Rough figures, taken from calculations and perturbed at random

At the approximate HSE06 level, a single Ge atom replacing Zr and the Nb_Zr substitutional defect side by side in monoclinic ZrO2 [P21/c] shows a binding energy with the Fermi level at the conduction band's bottom of 0.16 eV.
According to approximate HSE06, F migration by the vacancy mechanism in HfO2 [P21/c] (monoclinic, on O's site, paired with a vacancy of O, charge +3) (remark: The guest and the vacancy have formal charges of one sign, so they may repel, and be kept together only by the definition) has a migration barrier (within the (1 0 0) plane) of 1.57 eV.
At the approximate HSE06 level, As at a Si site paired with a missing Si atom in low quartz (SiO2) (remark: As_Si–v_Si(-5) can rearrange into a lower defect; the host may rearrange around As_Si–v_Si(-5); As_Si–v_Si(-5) may not be converged; v_Si(-4) may not be converged) shows a complex binding energy, As_Si(-1) + v_Si(-4) → As_Si–v_Si(-5) of -0.69 eV.
At the approximate HSE06 level, Au substituting for Si in diamond cubic Si (remark: at or just beyond a band edge in HSE06) shows a ε(+2/+1) above the valence band maximum of -0.37 eV.
At the approximate HSE06 level, the Ru interstitial in the +1 charge state in AlN (wurtzite, unpaired electrons: 1) (remark: r2SCAN's barrier changed by +0.38 eV from the smaller supercell to the larger, so it may not be converged in the cell's size; The lowest form's or the saddle's largest moves, in the smaller cell and then in HSE06, add up to over 0.8 Å, so HSE06's value is less sure) shows an energy barrier for diffusion (excluding formation) (within the (0 0 1) plane) of 1.96 eV.
At the approximate HSE06 level, W occupying one Hf site with Sr substituting for Hf as its nearest neighbour in Hf0.5Zr0.5O2 in hafnia's polar orthorhombic form, with Hf and Zr in alternate (001) planes (remark: the host may rearrange around Sr_Hf–W_Hf(+2)) shows a ε(+2/0) − E_V of 0.45 eV.
According to approximate HSE06, a complex of P replacing a Si atom and P in place of one Si atom in HfSiO4 [I41/amd] has a complex binding energy for total charge -2 of -0.19 eV.
According to approximate HSE06, the Ga_Si-Mg_Si pair in 4H-SiC [P63mc] has a charge-conserving binding energy for Ga_Si(-1) + Mg_Si(-1) → Ga_Si–Mg_Si(-2) of -0.16 eV.